Estimates, from a fitted model

For each compound: ML-estimated heat conductivity [W/(m K)]; ML-estimated enthalpy of formation [eV/atom]
GaH3O3 is 3.95 -1.48
H₂₂NiO₁₅S is 1.67 -1.12
NaFe₂Se₃ (space group Cmcm, no. 63) is 2.61 -0.63
Os₄.₇Ru₀.₃GeB₂ is 10.4 -0.11
RbSiEuS₄ is 1.32 -1.56
Gd₃Ni₇P₄ is 10.5 -0.96
SrCaBiS₃F is 1.00 -2.00
ZnS₂O₆F₂ is 1.82 -1.73
Li₂Sc₃C₅N₈ is 6.6 -0.81
Cd₀.₃₉Be₀.₆₁Se is 2.83 -0.81
Al5AgS8 (space group Fd-3m) is 2.60 -1.22
HfTl₉S₁₁As₃ is 0.339 -0.49
Cr₁.₄CuSn₀.₆S₄ is 1.39 -0.72
ZnSnAs0.9P1.1 is 3.55 -0.28
K3Ca3AlP4 is 1.79 -0.97
LuScO3 is 3.33 -3.91